# Approximate values from a learned model for known or invented materials (not first-principles results)

When Nb5Y (space group Amm2) is calculated with ML-r2SCAN, the rms Fermi velocity ⟨v_F²⟩^(1/2) is 3.71 ×10⁵ m/s.

When Zr3Cu5 (space group Cmmm) is calculated with ML-r2SCAN, the rms Fermi velocity ⟨v_F²⟩^(1/2) is 3.31 ×10⁵ m/s.

We ran ML-r2SCAN on TiSc5N6 (space group C2/m) and found that its rms Fermi velocity ⟨v_F²⟩^(1/2) is 6.85 ×10⁵ m/s.

When V15Zn3Ir2Rh4 (space group P21/c) is calculated with ML-r2SCAN, the rms Fermi velocity ⟨v_F²⟩^(1/2) is 1.93 ×10⁵ m/s.

We ran ML-r2SCAN on Sc6ZrAu (space group P4/mmm) and found that its rms Fermi velocity ⟨v_F²⟩^(1/2) is 1.80 ×10⁵ m/s.

We ran ML-r2SCAN on PdBa5As (space group P21/m) and found that its rms Fermi velocity ⟨v_F²⟩^(1/2) is 2.13 ×10⁵ m/s.

We ran ML-r2SCAN on Sr2IrNi3Si4 (space group P-6) and found that its rms Fermi velocity ⟨v_F²⟩^(1/2) is 4.71 ×10⁵ m/s.

When MoIn3Zr2Hf3C3 (space group Cmce) is calculated with ML-r2SCAN, the rms Fermi velocity ⟨v_F²⟩^(1/2) is 4.07 ×10⁵ m/s.

We ran ML-r2SCAN on Al3Mn4Sc2C3 (space group C2/c) and found that its rms Fermi velocity ⟨v_F²⟩^(1/2) is 2.00 ×10⁵ m/s.

When Ag4Fe5V6Li (space group Immm) is calculated with ML-r2SCAN, the rms Fermi velocity ⟨v_F²⟩^(1/2) is 2.76 ×10⁵ m/s.

When SnRh5LaGe2 (space group P4/mmm) is calculated with ML-r2SCAN, the rms Fermi velocity ⟨v_F²⟩^(1/2) is 4.49 ×10⁵ m/s.

We ran ML-r2SCAN on Zn5Pt6V (space group Cmmm) and found that its rms Fermi velocity ⟨v_F²⟩^(1/2) is 4.68 ×10⁵ m/s.